Estimates, from a fitted model

For each compound: ML-estimated α_L [10⁻⁶/K]; ML-estimated Debye temperature [K]; ML-estimated formation enthalpy [eV/atom]; ML-estimated temperature of fusion [kelvins]; ML-estimated shear modulus [GPa]
ErEuKO3 is 13 341 -3.16 1943 48.9
Al0.4Sc0.6N is 7.7 807 -1.90 2356 140
CoBr is 25 168 -0.48 899 11.9
NCl4 [#15] is 38 160 0.05 233 4.36
Zr3Te4 is 12 242 -1.07 1782 38.3
ScH5S2O8 is 20 368 -1.59 615 15.2
TbBi0.95Co0.74In0.95 is 14 203 -0.53 1248 33.9
Ru3TiRb2O9 is 12 342 -1.80 1471 39.3
Zr2HfS [#194] is 8 284 -0.98 2005 59
Lu2V2NbCrO12 is 5.7 428 -2.94 1844 57
Ga2YbAs3 is 10 249 -0.70 1369 32.0
ordered Cs1.5K0.5MoO4 is 32 201 -2.24 1155 11.5
Al0.86Sc0.14P is 3.8 470 -0.85 1914 38.3
Al1.99Ga0.01SiO5 is 7.7 841 -3.37 1950 102
ordered Cs1.5Na0.5WO4 is 29 200 -2.34 1118 13.6
Mo0.24V0.76 is 8 356 -0.08 2070 45.4